MnCa3K4SbP3Br24 (P-31c, #163) was studied in ML-r2SCAN+U+rVV10, where its effective hole mass equals 7.3 mₑ.